Estimates, from a fitted model

Columns: ML-estimated static dielectric constant ε(0); ML-estimated band gap [eV]; ML-estimated Young modulus [GPa]
FeAl4OSe6 (P63mc) 9, 2.40, 54
Ca₀.₆₆₃Ni₀.₃₅₇O₂ 11, 1.45, 91
O₄Rb₂Te 7.1, 3.58, 37.8
Fe₂O₁₃Sr₂Ti₄ 74, 2.08, 200
Pb₀.₉₃As₀.₀₇Te 380, 0.31, 59
Sr2ZrSnO6 21, 4.45, 211
S₅SiSrZr 20, 2.42, 62
La6Eu3Si10O28 11, 2.75, 135
EuO₆SbTi 22, 3.28, 196
Al₀.₁Bi₁.₉O₃ 43, 3.10, 76
MnNO₄ 6.7, 2.80, 42.5
BrH₄NaO₂ 5.4, 5.68, 22.2
Al0.9In0.1N 10, 4.96, 286
Be0.22Mg0.78O (Fm-3m) 10, 7.88, 306
K3CoO3 8, 1.17, 36.6
Cu₃O₁₄SrTi₅ 120, 1.64, 269